Estimated by a model fitted to DFT

With ML-r2SCAN+rVV10, we obtain for rhombohedral RbPrSe₂(10-14) on an orthorhombic germanium selenide (100) substrate an ideal work of separation (W_sep) of 0.47 J m-2.
With ML-r2SCAN+rVV10, we obtain for hexagonal tantalum disilicide (0001) on an orthorhombic YGe(010) substrate an ideal work of separation (W_sep) of 2.87 J m-2.
With ML-r2SCAN+rVV10, we obtain for cubic FeNi₃(110) on a cubic strontium fluoride (111) substrate (remark: this method failed a lab check: work of separation) an ideal work of separation (W_sep) of 0.91 J m-2.
With ML-r2SCAN+rVV10, we obtain for Fd-3m Mg2GeO4(110) on I-42d CuInSe2(110) an ideal work of separation (W_sep) of 1.35 J m-2.
Calculations on cubic cesium chloride (100) on a C-type praseodymium(III) oxide (100) substrate with ML-r2SCAN+rVV10 yield an ideal work of separation (W_sep) of 0.85 J m-2.
Calculations on tetragonal tin(110) on a rhombohedral alumina(0001) substrate with ML-r2SCAN+rVV10 (remark: this method failed a lab check: work of separation) yield an ideal work of separation (W_sep) of 0.74 J m-2.
With ML-r2SCAN+rVV10, we obtain for bcc lithium(110) on a trigonal CaMg₂Bi₂(10-11) substrate (remark: this method failed a lab check: work of separation) an ideal work of separation (W_sep) of 0.87 J m-2.
Calculations on R-3m SrSn2As2(0001) on I-42d CuInTe2(110) with ML-r2SCAN+rVV10 (remark: this method failed a lab check: work of separation) yield an ideal work of separation (W_sep) of 0.33 J m-2.
With ML-r2SCAN+rVV10, we obtain for β-W(110) on a Chevrel-phase Mo₃Te₄(01-12) substrate an ideal work of separation (W_sep) of 2.38 J m-2.
Calculations on I41md NbAs(001) on P63/mmc PtSb(10-11) with ML-r2SCAN+rVV10 yield an ideal work of separation (W_sep) of 3.67 J m-2.
With ML-r2SCAN+rVV10, we obtain for tetragonal AlGaAs₂(100) [zincblende (110)] on a trigonal selenium(10-10) substrate an ideal work of separation (W_sep) of 0.55 J m-2.
Calculations on cuprite cuprous oxide (110) on a half-Heusler ZrCoBi(100) substrate with ML-r2SCAN+rVV10 yield an ideal work of separation (W_sep) of 2.13 J m-2.
Calculations on Pm-3m YbIn(110) on F-43m YNiSb(100) with ML-r2SCAN+rVV10 (remark: this method failed a lab check: work of separation) yield an ideal work of separation (W_sep) of 1.87 J m-2.
Calculations on cubic lanthanum monoselenide (100) on an orthorhombic AuSn₄(110) substrate with ML-r2SCAN+rVV10 yield an ideal work of separation (W_sep) of 1.45 J m-2.
Calculations on monoclinic zirconium tritelluride (001) on a rhombohedral Ti₈C₅(01-12) substrate with ML-r2SCAN+rVV10 yield an ideal work of separation (W_sep) of 1.92 J m-2.
Calculations on zinc(0001) on zirconium nitride (001) with ML-r2SCAN+rVV10 (remark: this method has passed no lab check, and failed one on pairs that react) yield a separation work of 1.7 J m-2.